Output of a DFT surrogate for possibly hypothetical materials (not simulated directly):

According to ML-r2SCAN+rVV10, a Pt(111) coating on brookite-structured TiO₂(110) (remark: this method failed a lab check) has a work of separation of 0.9 J/m².
At the ML-r2SCAN+rVV10 level, a Pt(111) coating on Pt₂Si(100) (remark: this method failed a lab check) shows a work of separation of 3.6 J/m².
At the ML-r2SCAN+rVV10 level, a Pb(111) coating on AlF₃(011̄2) (remark: this method failed a lab check) shows a work of separation of 0.2 J/m².
At the ML-r2SCAN+rVV10 level, a La(111) coating on Mo₂C(111) (remark: this method failed a lab check) shows a work of separation of 3.2 J/m².
According to ML-r2SCAN+rVV10, a Cu(111) coating on BeO(112̄0) (remark: this method failed a lab check) has a work of separation of 0.6 J/m².
According to ML-r2SCAN+rVV10, a Ru(0001) coating on HfC(110) (remark: this method failed a lab check) has a work of separation of 5.1 J/m².
According to ML-r2SCAN+rVV10, a V(110) coating on Al-ended Ti₂AlN(0001) (remark: this method failed a lab check) has a work of separation of 4.1 J/m².
According to ML-r2SCAN+rVV10, Rh(111) on ReB2(11−20) (rhenium diboride structure) (remark: this method failed a lab check) has a work of separation of 5.4 J/m².
According to ML-r2SCAN+rVV10, Bi(0001) on NaF(001) (rock salt structure) (remark: this method failed a lab check) has a work of separation of 0.2 J/m².
According to ML-r2SCAN+rVV10, CuAu(101) on WO3(−101) (monoclinic tungsten trioxide structure) (remark: this method failed a lab check) has a work of separation of 0.5 J/m².
At the ML-r2SCAN+rVV10 level, a Mg(0001) coating on Si-ended Mo₅Si₃(110) (remark: this method failed a lab check) shows a work of separation of 1.9 J/m².
At the ML-r2SCAN+rVV10 level, a Sn(100) coating on LaInO₃(001) (remark: this method failed a lab check) shows a work of separation of 1.0 J/m².